Surrogate-model predictions

Calculations on Pm-3m MgAg(100) on Fm-3m ThGe(100) with ML-predicted r²SCAN+rVV10 yield a work of separation of 1.62 J/m².